Machine-learning estimates, not calculations

[surrogate r2SCAN+rVV10] Chevrel-phase Mo3Te4(01-12) deposited on hexagonal MnSb(10-10): W_sep = 0.91 J/m²
[surrogate r2SCAN+rVV10] hexagonal La10Si8O3(10-10) deposited on orthorhombic YGe(111): W_sep = 1.74 J/m²
[surrogate r2SCAN+rVV10] C49 ZrSi2(001) deposited on rhombohedral SrSn2As2(0001): W_sep = 0.88 J/m²
[surrogate r2SCAN+rVV10] tetragonal WSi2(001) deposited on hexagonal Ti(10-10): W_sep = 4.76 J/m²
[surrogate r2SCAN+rVV10] K2NiF4-type Ba2ZrS4(001) deposited on cubic AgBr(100): W_sep = 0.65 J/m²
[surrogate r2SCAN+rVV10] orthorhombic LaScO3(001) deposited on tetragonal CuAlS2(101): W_sep = 1.79 J/m²
[surrogate r2SCAN+rVV10] film of TiN(001) on HfC(110) (remark: this method has passed no lab check, and failed one on pairs that react): W_sep = 2.88 J/m²
[surrogate r2SCAN+rVV10] rhombohedral PdCoO2(01-15) deposited on TiSi2(010) [Fddd]: W_sep = 3.36 J/m²
[surrogate r2SCAN+rVV10] film of CuAu(101) on Ti-ended CaTiO3(010) (remark: this method failed a lab check: a work of adhesion's change between two substrates): W_sep = 0.92 J/m²
[surrogate r2SCAN+rVV10] Cmcm SrSn(010) on P-3m1 ZrTe2(0001): W_sep = 0.91 J/m²
[surrogate r2SCAN+rVV10] cubic HfRu(111) deposited on tetragonal NbRu(110): W_sep = 4.66 J/m²
[surrogate r2SCAN+rVV10] cubic Nb3Ge(111) deposited on β-Zr2N2S(0001) (remark: this method failed a lab check: work of separation): W_sep = 2.69 J/m²
[surrogate r2SCAN+rVV10] Pm-3m PdCu3(100) on I4/mmm MoSi2(001): W_sep = 3.86 J/m²
[surrogate r2SCAN+rVV10] cubic LaRu2(110) deposited on hexagonal ScB2(10-11): W_sep = 3.7 J/m²
[surrogate r2SCAN+rVV10] hexagonal MoP(0001) deposited on tetragonal Hf2Si(101): W_sep = 4.32 J/m²
[surrogate r2SCAN+rVV10] P21/c Co2Al9(101) on R-3m B6As(01-12) (remark: this method failed a lab check: work of separation): W_sep = 2.64 J/m²
[surrogate r2SCAN+rVV10] α-Ti3SiC2(0001) deposited on cubic NiMnSb(111): W_sep = 3.63 J/m²
[surrogate r2SCAN+rVV10] cubic Li2Se(110) deposited on tetragonal CuGaS2(110): W_sep = 0.56 J/m²
[surrogate r2SCAN+rVV10] cubic YPt3(100) deposited on cubic YSe(100): W_sep = 3.35 J/m²
[surrogate r2SCAN+rVV10] CrB-type TaB(001) deposited on B35 CoSn(0001): W_sep = 4.71 J/m²
[surrogate r2SCAN+rVV10] I4/m Zr5Te4(110) on P-3m1 BaMg2Bi2(10-11) (remark: this method failed a lab check: work of separation): W_sep = 0.65 J/m²
[surrogate r2SCAN+rVV10] film of Pt(111) on LaB6(111) (remark: this method has passed no lab check, and failed one on pairs that react): W_sep = 3.28 J/m²
[surrogate r2SCAN+rVV10] Pm-3m FeNi3(111) on P6/mmm YCo5(0001): W_sep = 4.42 J/m²
[surrogate r2SCAN+rVV10] rhombohedral BaTiO3(11-20) deposited on orthorhombic MoO3(100): W_sep = 0.37 J/m²
[surrogate r2SCAN+rVV10] B1 ThSe(100) deposited on cubic HfW2(100): W_sep = 2.59 J/m²
[surrogate r2SCAN+rVV10] CsCl-type HoRh(111) deposited on L12 NbRh3(111): W_sep = 3.76 J/m²
[surrogate r2SCAN+rVV10] hexagonal SrCuAs(10-10) deposited on cubic BaO(100): W_sep = 0.68 J/m²
[surrogate r2SCAN+rVV10] hexagonal Tc(0001) deposited on trigonal CaMg2N2(0001) (remark: this method failed a lab check: work of separation): W_sep = 2.01 J/m²
[surrogate r2SCAN+rVV10] film of RuAl(110) on NiSi(210) (remark: this method has passed no lab check, and failed one on pairs that react): W_sep = 3.74 J/m²
[surrogate r2SCAN+rVV10] hexagonal BeO(10-10) deposited on orthorhombic BaCO3(100): W_sep = 1 J/m²
[surrogate r2SCAN+rVV10] Fm-3m Al(110) on Fd-3m HfW2(100): W_sep = 4.66 J/m²
[surrogate r2SCAN+rVV10] hexagonal Sm(0001) deposited on orthorhombic LaGaO3(110) (remark: this method failed a lab check: work of separation): W_sep = 2.31 J/m²